# Output of a DFT surrogate for known or invented materials

Compound & Symmetry & Functional & Plasma frequency [eV] \\
\hline
MgTi$_{2}$GeCu$_{2}$Al$_{3}$ & #38 & ML-DFT (r2SCAN) & 2.40 \\
Ni$_{4}$HfAgGe$_{2}$ & #38 & ML-DFT (r2SCAN) & 3.50 \\
BePdSr$_{2}$ & #160 & ML-r2SCAN+rVV10 & 3.72 \\
GaIn$_{2}$Nb & #38 & ML-DFT (r2SCAN) & 2.24 \\
AuZnCa$_{6}$ & #139 & ML-DFT (r2SCAN) & 3.95 \\
NiCo$_{6}$Fe$_{3}$Al$_{2}$Hf & #156 & ML-DFT (r2SCAN) & 3.86 \\
Te$_{15}$Al$_{4}$Sn & #123 & ML-DFT (r2SCAN) & 3.59 \\
SnIn$_{3}$Cu$_{2}$ & #221 & ML-DFT (r2SCAN) & 7.75 \\
NiZnGa4 & P4/mcc & ML-DFT (r2SCAN) & 7.03 \\
CuSiP2 & I-42d & ML-DFT (r2SCAN) & 3.94 \\
Ag$_{3}$Cu$_{2}$Ti$_{2}$Mg$_{29}$ & #139 & ML-DFT (r2SCAN) & 3.31 \\
Sr3PdP4 & Immm & ML-DFT (r2SCAN) & 1.44 \\